A fitted model's guesses for materials that may not exist (not simulated directly):

crystal & symmetry & method & predicted band gap [eV] \\
\hline
tetragonal AgInGeS4 & I-4 & an ML model of an optimally tuned hybrid with spin-orbit coupling & 3.07 \\
tetragonal Y3Sc4Sb3Se10 & I4/mmm & ML-HSE06 & 0.00 \\
trigonal ThRu2P2 & P3221 & ML-DD-r2SCANH with spin-orbit coupling & 0.48 \\
rhombohedral Ge2BiTe3AsSe & R-3 & ML-evGW0 & 0.85 \\